Values estimated by a neural network.

* Ti16Co48PdN7 (Cmcm): ML-DFT (r2SCAN) single-crystal elastic constant C33 359 GPa
* K2Ag4S3 (C2/m): ML-DFT (r2SCAN) single-crystal elastic constant C33 61 GPa
* B2SeTe2 (I41md): ML-DFT (r2SCAN) single-crystal elastic constant C33 94 GPa
* tetragonal AuCa$_{4}$Sn$_{2}$ (#136): ML-DFT (r2SCAN) single-crystal elastic constant C33 72 GPa